Approximate values from a learned model for real and hypothetical materials (not first-principles results):

With ML-r²SCAN, we obtain for CaH4P2O8 [P-1] an E<sub>form</sub> of -2.1 eV/atom.

With ML-r²SCAN, we obtain for Pt4SnIr2 [R-3m] an E<sub>form</sub> of -0.1 eV/atom.

Calculations on Dy<sub>2</sub>KNaSe<sub>2</sub>Te<sub>2</sub> [P312, No. 149] with ML-r²SCAN+rVV10 (remark: 4f levels left out) yield an estimated energy band gap of 1.7 eV.

With ML-r²SCAN+rVV10, we obtain for the (001) MgP<sub>2</sub>PdS<sub>6</sub> surface [P2<sub>1</sub>, No. 4] an E<sub>surf</sub> of 0.2 J/m².

Calculations on the (301) Cu<sub>4</sub>Mo<sub>5</sub>O<sub>17</sub> surface [Pmn2<sub>1</sub>, No. 31] with ML-r²SCAN yield a H<sub>2</sub>O adsorption energy (r2SCAN) of -0.8 eV.

Calculations on the (111) surface of SrPdZn11 [C2/m] with ML-r²SCAN yield a work function of 3.7 eV.

With ML-HSE06+SOC, we obtain for InSb/InAs0.4375P0.5625 on In0.625Al0.375As(001) (remark: this method failed a lab check) a conduction-band offset (second layer minus the first layer) of -0.3 eV.

With ML-r²SCAN, we obtain for crystalline AuMo on amorphous Al2O3 with 7 O/nm² between them (remark: a learned potential made the glass; this method failed a lab check) an effective workfunction Φ<sub>eff</sub> of 5.7 eV.